Estimates, from a fitted model

# ML-estimated band gap [eV]; ML-estimated volume per atom V₀ [Å³ per atom]; ML-estimated thermal conductivity λ [W/(m K)]; ML-estimated Debye temperature [K]
Sr₀.₅NbO₂.₄S₀.₆: 2.41 14.9 2.14 387
ZnO₀.₁₁Te₀.₈₉ (space group F4̄3m): 1.72 26 3.36 229
Mg₀.₉₈Mn₀.₀₂Cr₂O₄: 3.04 10.3 10.1 636
Ag₃Sb₀.₀₈As₀.₉₂S₃: 2.05 21 0.305 137
Ba₄Ge₂.₄Pd₀.₆S₉Cl₂: 2.25 27 0.89 225
Hf₂O₉SnSr₃ (space group P3̄m1): 5.02 13.6 3.32 471
Al0.95In0.05As0.56Sb0.44: 1.64 26 11.0 329
NiO₈S₂Sr: 4.74 12.0 2.93 438
Na2MgGeS4: 3.57 21 1.53 301
NaSe₇SiY₃: 2.31 23 0.89 249
Fe0.3Ga0.7SeCl7: 2.67 28 1.02 153
Rb2PdI2Cl4 (space group I4/mmm): 1.58 32 0.75 140
F₃NaTe: 3.41 16.8 1.10 227
Cd₃As₀.₇P₁.₃: 0.33 24 1.79 206
Al₄SSb₄Zn: 1.43 27 6.0 282
Gd2ZnPtO6: 2.61 12.0 3.01 361
Co₀.₉₂Cd₀.₀₈Ga₂Se₄: 2.01 24 2.85 249
Al0.49Rh0.51N: 1.63 9.9 45.0 645
Cu₂ZnSn₀.₉Si₀.₁Se₄ (space group I4̄2m): 1.08 23 2.80 251
B₆Se₁₆Si₂Sr₃: 2.69 22 1.14 233
Ge₄O₁₁Rb₂Ti: 3.78 14.4 1.70 432
In₀.₅Ga₀.₅Sb₂Se₄Br: 1.43 28 0.58 173
GeHgS₄Sr: 3.01 25 0.76 221
Ba3FeTe4Cl: 0.88 34 0.67 173